According to ML-r²SCAN, FeCo$_2$AgF$_7$ (C2/c) has a phonon free energy at 600 K of -111 meV per atom.

According to ML-r²SCAN, Ti$_7$ZrO$_{16}$ (I$\bar{4}$m2) has a phonon free energy at 600 K of -29 meV per atom.

According to ML-r²SCAN, Zr3SiO8 (C222) has a phonon free energy at 600 K of -16 meV per atom.

At the ML-r²SCAN level, Ba$_2$SrCa$_3$Cu$_2$F$_{16}$ (P$\bar{1}$) shows a phonon free energy at 600 K of -110 meV per atom.

At the ML-r²SCAN level, BaScGe$_3$Ir$_2$Pt$_2$ (I4mm) shows a phonon free energy at 600 K of -182 meV per atom.

At the ML-r2SCAN+rVV10 level, Ba$_2$LaMnS$_5$ (Cmc2$_1$) shows a phonon free energy at 600 K of -171 meV per atom.

According to ML-r2SCAN+rVV10, K$_4$ZnP$_2$ (R$\bar{3}$m) has a phonon free energy at 600 K of -200 meV per atom.

According to ML-r²SCAN, Au3FeNb9Si5 (P-62m) has a phonon free energy at 600 K of -130 meV per atom.

According to ML-r²SCAN, Na$_4$SrOs$_2$F$_{16}$ (Pmma) has a phonon free energy at 600 K of -97 meV per atom.

At the ML-r2SCAN+rVV10 level, MgBeTe$_2$ (Pm) shows a phonon free energy at 600 K of -147 meV per atom.

At the ML-r²SCAN level, Ca4Mg6Ti5O20 (P21/c) shows a phonon free energy at 600 K of -29 meV per atom.

At the ML-r2SCAN+rVV10 level, Tl3Ag3SnAsSe10 (R-3) shows a phonon free energy at 600 K of -243 meV per atom.

At the ML-r2SCAN+U level, Cs3Fe(PO4)2 (C2/c) shows a phonon free energy at 600 K of -73 meV per atom.

According to ML-r²SCAN, Cu$_2$Ta$_3$NbO$_{11}$ (C2/c) has a phonon free energy at 600 K of -61 meV per atom.

At the ML-r²SCAN level, BaMg$_2$CrN$_4$ (Pmn2$_1$) shows a phonon free energy at 600 K of -37 meV per atom.

At the ML-r²SCAN level, α-barium fluorozirconate shows a phonon free energy at 600 K of -105 meV per atom.